{"formula": "C3Ho2Mn2", "sg": "C2/m, no. 12", "xc": "ML-DFT-HSE06", "remark": "4f levels left out", "predicted energy gap [eV]": 0.00}
{"formula": "AlO8TlW2", "sg": "P4/nnc, no. 126", "xc": "ML-DFT-HSE06", "predicted energy gap [eV]": 5.33}
{"formula": "Se4Te3Y4", "sg": "C2/m, no. 12", "xc": "ML-DFT-HSE06", "predicted energy gap [eV]": 2.02}
{"formula": "Co3F16K8Zn", "sg": "I4/mmm, no. 139", "xc": "ML-DFT-HSE06", "predicted energy gap [eV]": 4.89}